Estimated by a model fitted to DFT

monoclinic NbTe₂ (201̄)/cubic V (110) junction by surrogate r²SCAN+rVV10 -> W_sep 2.1 J/m^2
cubic Y₂O₃ (110)/cubic K₂Pt (110) junction by surrogate r²SCAN+rVV10 -> W_sep 1 J/m^2
rhombohedral BaTiF₆ (112̄0)/cubic MnO (100) junction by surrogate r²SCAN+rVV10 -> W_sep 0.7 J/m^2
cubic Ta₃Al₂C (100)/tetragonal Nb₅Se₄ (110) junction by surrogate r²SCAN+rVV10 -> W_sep 2.2 J/m^2
cubic Au (110)/hexagonal InGaO₃ (101̄2) junction by surrogate r²SCAN+rVV10 (remark: this method failed a lab check: work of separation) -> W_sep 1.1 J/m^2
tetragonal TiAl₃ (001)/tetragonal SrZnF₄ (001) junction by surrogate r²SCAN+rVV10 (remark: this method failed a lab check: work of separation) -> W_sep 1.2 J/m^2
orthorhombic SrSn (001)/TaN (101̄0) (P6̄2m) junction by surrogate r²SCAN+rVV10 -> W_sep 2.4 J/m^2
orthorhombic SrSn (111)/cubic NbRh₃ (110) junction by surrogate r²SCAN+rVV10 -> W_sep 3 J/m^2
orthorhombic LaRh (010)/rhombohedral Ba₂NF (0001) junction by surrogate r²SCAN+rVV10 (remark: this method failed a lab check: work of separation) -> W_sep 0.8 J/m^2
hexagonal NbN (101̄0)/orthorhombic CrB (010) junction by surrogate r²SCAN+rVV10 -> W_sep 4.9 J/m^2
P21/c MoO2(010) on I4/mcm Pt3Ge(101) by surrogate r²SCAN+rVV10 -> W_sep 1.6 J/m^2
tetragonal CuAl₂ (101)/rhombohedral GeSb₂Te₄ (0001) junction by surrogate r²SCAN+rVV10 (remark: this method failed a lab check: work of separation) -> W_sep 0.6 J/m^2